Surrogate-model predictions

P63/mmc Tb(0001) on R-3m RbNdSe2(10-14) by surrogate r2SCAN+rVV10 (remark: this method failed a lab check: work of separation) → work of separation 1.21 J/m²
P4/mmm NbRu(101) on Fm-3m LuN(100) by surrogate r2SCAN+rVV10 (remark: this method failed a lab check: work of separation) → work of separation 2.31 J/m²
tetragonal YSi2 (001)/Cs2TeBr6 (100) by surrogate r2SCAN+rVV10 (remark: this method failed a lab check: work of separation) → work of separation 0.24 J/m²
Mo (110)/Pt-terminated PtCoO2 (0001) interface by surrogate r2SCAN+rVV10 (remark: this method has passed no lab check, and failed one on pairs that react) → work of separation 6.61 J/m²
I4/mcm W5Si3(100) on P63/mmc Ru(0001) by surrogate r2SCAN+rVV10 → work of separation 3.45 J/m²
NbSe3 (001)/Ca3SnO (100) by surrogate r2SCAN+rVV10 (remark: this method failed a lab check: work of separation) → work of separation 1.32 J/m²
ScSi (010)/Zr5Si3 (10-10) by surrogate r2SCAN+rVV10 → work of separation 2.78 J/m²
SnO2 (101)/Na2Se (111) by surrogate r2SCAN+rVV10 → work of separation 0.69 J/m²